ML-r2SCAN predicts that Cs₃RbRu₂O₈ (P4̄2m) has a me* of 13.9 m₀.
ML-r2SCAN gives MgBa₄O₅ (P1) a B0 of 69 GPa.
ML-r2SCAN predicts that La₅MnAl₂ (I4/mcm) has a plasma frequency ωp of 1.93 eV.
ML-r2SCAN predicts that hafnium diboride (P6/mmm) (remark: without LO-TO splitting) has a highest Γ-point phonon frequency of 802 cm-1.
ML-r2SCAN predicts that Sr₁₂LiTaAl₆Cu₄O₂₆ (Amm2) has a hole effective mass mh* of 3.9 m₀.
ML-HSE06 + SOC predicts that the Al₀.₀₆₂₅Ga₀.₉₃₇₅As₀.₄₃₇₅Sb₀.₅₆₂₅/AlAs heterojunction, coherently strained to (110)-oriented GaAs₀.₈₇₅P₀.₁₂₅ (remark: this method failed a lab check) has a ΔEv (Al₀.₀₆₂₅Ga₀.₉₃₇₅As₀.₄₃₇₅Sb₀.₅₆₂₅ relative to AlAs) of 1.34 eV.
ML-r2SCAN predicts that a ScNb electrode on Al₂O₃ (remark: a learned potential made the glass; this method failed a lab check) has an eWF of 3.47 eV.
ML-r2SCAN gives amorphous Ge23Se31Te46 (remark: a learned potential made the glass) a static dielectric constant of 16.3.